# Approximate values from a learned model for materials that may not exist

ML-HSE06 + SOC run on ZnCdSe (31.25% Zn)/InAlAs (6.25% In) heterojunction on InP(001) (remark: this method failed a lab check) finished: electron barrier from the first layer into the second = 0.7 eV
an ML model of the study of a defect (r2SCAN+rVV10, against HSE06's band edges) run on WBSe3 (space group R3m), interstitial Rh (remark: further charges may be stable) finished: defect's formation energy in mid-gap, under the growth that favours it = 3.2 eV
ML-r2SCAN+U run on ZnTeO2 (space group R-3m, No. 166) finished: formation energy = -1.0 eV per atom
ML-r2SCAN+rVV10 with HSE06 band edges run on film of V(110) on Ti-terminated orthorhombic perovskite-type CaTiO3(010) finished: electron barrier = 0.2 eV
ML-DFT (r2SCAN) run on Ir (space group Fm-3m), dilute Sb solute finished: heat of solution from its element = 1.3 eV
ML-hybrid DFT (HSE06) run on K2MoS4 (space group Pnma), (001) surface, from the bulk band edges finished: ionization potential = 5.5 eV
ML-DFT (r2SCAN) run on BaZn9Fe4 (space group I4/mcm) finished: plasma frequency = 2.8 eV
ML-DFT (r2SCAN) run on BeGeAsP(100) (space group I2_12_12_1, No. 24), from the bulk band edges finished: ionization potential = 5.4 eV
ML-DFT (r2SCAN) run on TiPd3In(110) (space group C2/c, No. 15) finished: work function = 4.4 eV
ML-r2SCAN+rVV10 run on Ta2OF8 (space group P2/c) finished: mean electron effective mass = 6 electron masses
ML-r2SCAN+D3 run on amorphous Te0.63Si0.18Ge0.12Sb0.07 (remark: a learned potential made the glass) finished: estimated gap without tail states = 1.1 eV
ML-r2SCAN+rVV10 run on cubic YbHg(110)/cubic SrHg(111) junction (remark: this method failed a lab check) finished: work of separation = 1.5 J/m²